Q: What does ML-r2SCAN+U give for Hf3O12Pu2Sn in Fd-3m?
A: The hole mass is 5.6 m_e.